Estimated by a model fitted to DFT

[surrogate HSE06 hybrid DFT] alpha-GaN, In-on-Ga substitution next to a C interstitial defect (remark: shallow levels aren't counted): E(+2/+1) - E_VBM = 1.2 eV
[ML-estimated HSE06 hybrid DFT] monoclinic HfO₂ (P2₁/c, No. 14), Cd-on-Hf substitution next to a Na-on-Hf substitution (remark: shallow levels aren't counted): E(-3/-5) - E_VBM = 2.42 eV
[ML-HSE06 hybrid DFT] alpha-quartz SiO2 (P3221), Sn on Si's site next to a vacancy of O (remark: shallow levels aren't counted): E(+2/0) - E_VBM = 2.13 eV
[ML-predicted HSE06 hybrid DFT] diamond cubic Si (Fd-3m), interstitial Co next to interstitial Si (remark: shallow levels aren't counted): E(0/-1) - E_VBM = 0.95 eV
[ML-predicted HSE06 hybrid DFT] bixbyite In₂O₃ (Ia3̄, No. 206), Fe-on-In substitution next to a W-on-In substitution (remark: shallow levels aren't counted): E(+3/+2) - E_VBM = 1.25 eV
[ML-predicted HSE06 hybrid DFT] wurtzite AlN (P63mc), Fe on Al's site next to Sc on Al's site (remark: shallow levels aren't counted): E(0/-1) - E_VBM = 3.29 eV
[ML-estimated HSE06 hybrid DFT] hafnon (HfSiO₄), Te-on-O substitution next to a H interstitial defect (remark: shallow levels aren't counted): E(+5/+3) - E_VBM = 0.4 eV
[ML-predicted HSE06 hybrid DFT] InGaZnO4 (P2/m), Be on Ga's site next to a vacancy of In, an ordered alloy (remark: shallow levels aren't counted): E(+1/0) - E_VBM = 0.47 eV